These calculated values have been blurred a little, so none is exact.

Approximate r2SCAN+rVV10 with HSE06 band edges | Ni3N(10-11) [P6322] on MoSe2(0001) [P63/mmc] (remark: this method failed a lab check: a barrier's change between two metals on one substrate) | Schottky barrier to the conduction band | about 0.18 eV
Within the approximate HSE06 approximation, the E_bind (p-type limit, E_F = E_v, energy cost of separating the pair) for an Y(Al)-V(Al) pair in Al1 N1 (remark: Y_Al–v_Al(+1) can rearrange into a lower defect; Y_Al–v_Al can rearrange into a lower defect; the host may rearrange around Y_Al–v_Al(+1); v_Al can rearrange into a lower defect) takes the value about -0.39 eV.
For Al- or Ga-site In at the AlN-on-GaN(0001) interface (areal density 2.85 × 10¹⁴ cm⁻²), the ΔE_seg (GaN bulk → interface) expected from approximate r2SCAN is about -0.1 eV.
Note on Ge in place of Al or Ga at the interface of Al0.5Ga0.5As on GaAs(001) (1.56×10¹⁴ per cm²): ΔE_seg (GaAs bulk → interface) with approximate HSE06 is -0.05 eV.
For reference, the approximate HSE06 migration barrier along [0 1 0] for Li migration by the interstitial mechanism in Al2O3 (C2/m, θ-phase, charge +1) is about 0.94 eV.
With exchange and correlation described by approximate r2SCAN, the (2−/1−) charge transition level above the VBM for a F(O)-F(O) pair in theta-Al2O3 is about 5.8 eV.
[approximate r2SCAN (VASP, relaxed, spin orbit: False)] The ΔE_seg (bulk reference) for the In-for-Si substitution at plane 2, site 2 (4-fold coordinated by Si) in a-Ti0.50Si0.50-on-Si contact sample 4 is about -1.0 eV.
What does approximate HSE06 give for the max. E_TS over solute jumps of the As–vacancy pair moving on the Ge sublattice in Ge (charge state -2, unpaired electrons: 1) (remark: At the lowest form or the saddle a carrier is only weakly bound, and spreads over much of the supercell; The program warned of excitonic_instability at the lowest form or on the highest hop, so an electronic state may not be the lowest)? 0.48 eV.
When GaAs/GaAs0.6875P0.3125 on AlAs(001) is treated with approximate HSE06 + spin-orbit coupling, the valence band offset E_v(GaAs) − E_v(GaAs0.6875P0.3125) is -0.1 eV.
Going by approximate HSE06, the migration barrier along [0 1 0] for Ni(i) diffusion in β-Ga2O3 (C2/m, charge state +2, unpaired electrons: 2) should be about 0.95 eV.
For a Σ17(530) boundary in copper whose small-volume substitutional site is occupied by sulfur, approximate r2SCAN (VASP, on a learned potential's structure, cutoff ev: 450, mesh ang: 32) gives the segregation energy normalised per defect as -0.94 eV.
Q: What is the approximate HSE06 metastable (1+/2+) charge transition level above the VBM for a Si(Sc)-H(i) pair in bixbyite Sc2O3? A: about 4.6 eV.
This section concerns Te substituting for P at the In0.5Al0.5P/In0.5Ga0.5P(001) heterointerface (areal density 1.55 × 10¹⁴ cm⁻²), whose ΔE_seg (In0.5Ga0.5P bulk → interface) in approximate r2SCAN is 0.07 eV.
Property: E_bind (Hf(Si) (q = 0) + Mg(Si) (q = -1) ⇌ (Hf(Si)-Mg(Si)) (q = -1), energy cost of separating the pair); system: Hf on Si's site next to Mg on Si's site in alpha-quartz SiO2 (P3221); approximate PBE0 value: 0.40 eV.
For the change in electron barrier height (ΔΦ_B,n) for the B-for-Si substitution at plane 2, site 1 (4-fold coordinated by Si) in a-Zr0.50Si0.50-on-Si contact sample 3, the approximate r2SCAN (VASP, relaxed, k points: 4) value is 0.4 eV.
Using approximate HSE06 + spin-orbit coupling, we find that the conduction band offset E_c(Zn0.625Cd0.375S) − E_c(Ge) for Ge/Zn0.625Cd0.375S on Ge(110) (remark: this method failed a lab check: barrier for electrons) is -0.10 eV.
With approximate HSE06, the ΔE_seg (AlN bulk → interface) for F as an interstitial at the interface of AlN on GaN(0001) (2.85×10¹⁴ per cm²) is 0.33 eV.
Approximate HSE06 puts the migration barrier along [0 0 1] for C(i) diffusion in rutile SnO2 (P42/mnm, charge state +4) at 0.74 eV.
